- phosphorus (Cmce, #64), dilute Zn impurity: ML-r²SCAN+rVV10 enthalpy of solution from the pure element 0.55 eV
- Sc5Ru4Au (P4/mmm, #123): ML-DFT-r2SCAN rigidity modulus 58 GPa
- melt-quenched amorphous Si0.56Al0.31Ta0.13O1.637N0.182: ML-DFT-HSE06 (remark: a learned potential made the glass) estimated bandgap with tail states 4.32 eV
- BaSrHfNbO6 (F-43m, #216): ML-DFT-r2SCAN (remark: without LO-TO splitting) highest-frequency Γ mode without LO–TO splitting 786 1/cm
- ZrPt2 (P6/mmm, #191): ML-DFT-r2SCAN bulk modulus B_0 204 GPa
- trigonal germanium dioxide (10-11)/tetragonal copper indium diselenide (110) heterojunction: ML-r²SCAN+rVV10 with HSE06 band edges valence band lineup (GeO2 measured from CuInSe2) -3.29 eV
- Cu3Au(111) on top of K-ended potassium magnesium fluoride (001): ML-r²SCAN+rVV10 with HSE06 band edges n-type SBH 5.72 eV
- K3TlI4 (I4/mmm, #139): ML-r²SCAN+rVV10 effective mass of holes 0.62 m0
- (112) TmAgS2 surface (I41md, #109): ML-DFT-r2SCAN (remark: 4f levels left out) ionization potential 5.21 eV
- RbCrS2 (R-3m), interstitial H, in the growth that favours it most: ML-r²SCAN with HSE06 band edges (remark: further charges may be stable) formation energy with the Fermi level at midgap 1.85 eV
- junction between β-AlIn0.25Ga0.75O3 and β-(Al0.75In0.25)2O3 on β-Al1.25In0.5Ga0.25O3(010): an ML model of a dielectric-dependent hybrid with spin–orbit coupling (remark: this method failed a lab check) conduction band lineup (β-Al1.5In0.5O3 measured from β-AlIn0.25Ga0.75O3) 0.20 eV
- PbIn3O6 (R-3, #148): ML-DFT-r2SCAN heat of formation -1.55 eV atom⁻¹